Formula & Space group & Theory & Birefringence at 589 nm \\
\hline
La9Cr2Pb3O21 & R3m & ML-r²SCAN+U shifted to the HSE06 gap & 0.041 \\
VSrNa$_{2}$B$_{5}$O$_{12}$ & P1, #1 & ML-r²SCAN shifted to the HSE06 gap & 0.093 \\